Surrogate-model predictions

## ferroelectric orthorhombic HfO2, nearest-neighbor pair of substitutional strontium on the hafnium sublattice and phosphorus replacing an oxygen atom
ML-estimated HSE06 results
remark: shallow levels aren't counted
transition level above valence band (+3/+1): 2.47 eV

## quartz (SiO2) [P3221], one Sn atom in place of a host Si atom adjacent to Sn at a site normally held by Si
estimated HSE06 results
fixed-charge binding energy (q = -1): 0.13 eV

## rutile GeO2, Te at a site normally held by O with the Lu_Ge substitutional defect as its nearest neighbour
ML-predicted HSE06 results
binding energy associated with Lu_Ge(-1) + Te_O(+2) → Lu_Ge–Te_O(+1): 1.48 eV

## rhombohedral lanthanum aluminate [#167], interstitial vanadium diffusion, rhombohedral, doubly positive
ML-hybrid DFT (HSE06) results
migration barrier: 2.02 eV

## wurtzite AlN, Hf_Al-Re_Al pair
estimated HSE06 results
binding energy of the complex formed via Hf_Al(0) + Re_Al(-1) → Hf_Al–Re_Al(-1): 1.22 eV

## 3C-SiC [F-43m], Pd_C-Li_i complex
ML-HSE06 results
binding energy of the neutral pair: 1.75 eV

## germanium, complex of Ga on the Ge sublattice and one Se atom in place of a host Ge atom at nearest-neighbour separation
surrogate HSE06 results
complex binding energy for total charge +1: 0.94 eV

## Al2O3, Cu on interstitial sites with charge +2, θ-phase
surrogate HSE06 results
activation energy for migration: 0.34 eV

## CdTe [F-43m], Sn migration by the interstitial mechanism, zinc-blende, charge +2
estimated r2SCAN results
migration barrier: 0.89 eV

## ceria (CeO2), Li replacing a Ce atom paired with substitutional Si on the O sublattice
ML-predicted HSE06 results
remark: shallow levels aren't counted
-1/-3 thermodynamic level (from VBM): 2.97 eV

## rutile TiO2, nearest-neighbor pair of substitutional Te on the O sublattice and substitutional Cu on the Ti sublattice
ML-predicted HSE06 results
remark: shallow levels aren't counted
transition level for 0/-1 relative to the VBM: 1.51 eV

## monoclinic ZrO2 [P21/c], interstitial Cu next to interstitial Mn
ML-estimated HSE06 results
complex binding energy, Cu_i(+1) + Mn_i(-1) → Cu_i–Mn_i(0): 0.82 eV

## bixbyite In2O3 [Ia-3], S on O's site next to Zr on In's site
ML-HSE06 results
binding energy when E_F lies at the conduction band's bottom: -0.25 eV

## cubic CaF2, Cu replacing a Ca atom beside substitutional Br on the F sublattice
estimated HSE06 results
remark: shallow levels aren't counted
ε(0/-1) − E_V: 3.83 eV

## sphalerite ZnSe, one Zr atom in place of a host Zn atom and the Li-on-Zn substitution on neighbouring sites
ML-HSE06 results
remark: shallow levels aren't counted
0/-1 level relative to the VBM: 2.28 eV

## wurtzite GaN, V_N-V_N complex
ML-predicted HSE06 results
remark: shallow levels aren't counted
+4/+2 level below the conduction band minimum: 3.1 eV

## GaAs [F-43m], Cl migration by the vacancy mechanism, zinc-blende, on As's site, paired with a vacancy of As, charge +3
ML-r2SCAN results
migration energy: 2.43 eV

## tetragonal SrTiO3, interstitial nickel next to an extra, interstitial nickel atom
estimated HSE06 results
remark: shallow levels aren't counted
+2/+1 level relative to the VBM: 2.89 eV

## wurtzite ZnO, nearest-neighbor pair of sulfur at an oxygen site and substitutional niobium on the zinc sublattice
ML-estimated HSE06 results
binding energy of the pair in charge state +2: -0.03 eV

## GaSb [F-43m], Si migration by the vacancy mechanism, zinc-blende, on Ga's site, paired with a vacancy of Ga, charge 0
surrogate r2SCAN results
kinetic barrier to long-range diffusion: 1.66 eV

## 2H-MoS2 [P63/mmc], nearest-neighbor pair of interstitial nickel and niobium at a molybdenum site
estimated HSE06 results
binding energy (positive if they attract) (Fermi level at the conduction band's bottom): 0.1 eV

## bixbyite Sc2O3, Ge_Sc-V_Sc complex
estimated HSE06 results
binding energy of the +1 complex: 0.76 eV

## diamond, As-on-C substitution next to the Pd-on-C substitution
estimated HSE06 results
remark: shallow levels aren't counted
transition level above valence band (+2/+1): 0.05 eV

## c-Si, nearest-neighbor pair of a C atom at an interstitial site and P at a Si site
ML-predicted HSE06 results
binding energy with the Fermi level at the valence band's top: 0.09 eV